formula & method & remark & result \\
\hline
Si$_{1-x}$Sn$_{x}$ (x = 0.03125)/Si$_{1-x}$Ge$_{x}$ (x = 0.9375) heterojunction on Si(001) & ML-HSE06 + spin-orbit coupling & this method failed a lab check & conduction band offset ΔE$_{c}$ (positive if lower in Si$_{0.96875}$Sn$_{0.03125}$) 0.37 eV \\
In$_{x}$Al$_{1-x}$As (x = 0.5625)/Al$_{0.6875}$Ga$_{0.3125}$As$_{0.4375}$Sb$_{0.5625}$ heterojunction on CdSe(110) & ML-HSE06 + spin-orbit coupling & this method failed a lab check & conduction band offset ΔE$_{c}$ (positive if lower in In$_{0.5625}$Al$_{0.4375}$As) 0.74 eV \\